AgPdSe$_{4}$ in P2/m, No. 10; ML-r2SCAN+D4; shear modulus 21 GPa
CsAsSe in C2/m, No. 12; ML-r²SCAN; shear modulus 6 GPa
MnGaAs$_{8}$Rh$_{6}$ in Pm, No. 6; ML-r²SCAN; shear modulus 69 GPa
Zn$_{24}$Cu$_{2}$Pt$_{7}$Au$_{2}$ in Pm, No. 6; ML-r²SCAN; shear modulus 42 GPa